# Output of a DFT surrogate for possibly hypothetical materials (not first-principles results)

Formula; Method; Remark; Work of separation [J/m2]
BaTiO3(100) (P4mm) with a BaZrN2(001) (P4/nmm) overlayer, fit 3; ML-r2SCAN+rVV10; this method failed a lab check; 3.0
I4/mmm In(001) on P63/mmc InSe(0001); ML-r2SCAN+rVV10; this method failed a lab check; 0.3
NbIr(101) (P4/mmm) with a MoO2(100) (P2_1/c) overlayer; ML-r2SCAN+rVV10; this method failed a lab check; 2.9
GeO2(01-11) (P3_221) with a Ba3MgNb2O9(11-20) (P-3m1) overlayer, fit 2; ML-r2SCAN+rVV10; this method failed a lab check; 1.7
Pm-3n V3Sn(100) on I4/mmm Sr2ZnN2(110); ML-r2SCAN+rVV10; this method failed a lab check; 2.2
Fdd2 Y3Ge5(010) on Pbcn CaNb2O6(100); ML-r2SCAN+rVV10; this method failed a lab check; 1.4
RbLaO2(10-14) (R-3m) with an Ir(110) (Fm-3m) overlayer; ML-r2SCAN+rVV10; this method failed a lab check; 1.7
KCl(100) (Fm-3m) with a GaS(0001) (P6_3/mmc) overlayer; ML-r2SCAN+rVV10; this method failed a lab check; 0.2
Zr9S2(001) (I4_1/amd) with a PtSi(100) (Pnma) overlayer; ML-r2SCAN+rVV10; this method failed a lab check; 4.3
Pnma MoO3(100) on P4/nmm CaHBr(001); ML-r2SCAN+rVV10; this method failed a lab check; 0.2
I4/mmm Mn2Au(001) on P43212 ZnP2(001); ML-r2SCAN+rVV10; this method failed a lab check; 1.7
VN(100) (Fm-3m) with a BaF2(110) (Fm-3m) overlayer; ML-r2SCAN+rVV10; this method failed a lab check; 0.7
YTaO4(010) (P2/c) with a V2C(110) (Pbcn) overlayer; ML-r2SCAN+rVV10; this method failed a lab check; 2.2
P63/mmc Ti2AlC(0001) on R-3 ZnPdF6(01-12); ML-r2SCAN+rVV10; this method failed a lab check; 6.8
GeTe(110) (Fm-3m) with a ZrRu(100) (Pm-3m) overlayer, fit 2; ML-r2SCAN+rVV10; this method failed a lab check; 3.2
Ge(110) (Fd-3m) with a Sc2Te3(001) (Fddd) overlayer, fit 4; ML-r2SCAN+rVV10; this method failed a lab check; 1.1
GaAs(111)A (F-43m) with a W2B(001) (I4/mcm) overlayer, fit 2; ML-r2SCAN+rVV10; this method failed a lab check; 3.1
P4/mmm FePd(101) on Fd-3m Si(100); ML-r2SCAN+rVV10; this method failed a lab check; 3.1
Pm-3m ZrRu(110) on Pnma BaSi2O5(100); ML-r2SCAN+rVV10; this method failed a lab check; 0.6
F-43m CdS(110) on P63mc ZnS(0001)A [4H polytype]; ML-r2SCAN+rVV10; this method failed a lab check; 0.8
MoSe2(001) (P2_1/m) with a BaMoO3(110) (Pm-3m) overlayer; ML-r2SCAN+rVV10; this method failed a lab check; 0.5
ScNbO4(010) (P2/c) with a Tb2O2Te(101) (I4/mmm) overlayer; ML-r2SCAN+rVV10; this method failed a lab check; 1.1
YZn(100) (Pm-3m) with a LaPt2(100) (Fd-3m) overlayer; ML-r2SCAN+rVV10; this method failed a lab check; 3.1
SiO2(110) (I-42d) with a Li2O(111) (Fm-3m) overlayer; ML-r2SCAN+rVV10; this method failed a lab check; 1.9